Output of a DFT surrogate for known or invented materials.

When a Ca7Mn18InSn18Pd(10-10) slab (space group P6/mmm, No. 191) is calculated with ML-DFT-r2SCAN, the work function is 3.79 eV. When a Dy3Tm3SiTe2CS2(11-23) slab (space group R3m, No. 160) is calculated with ML-DFT-r2SCAN, the work function is 3.21 eV.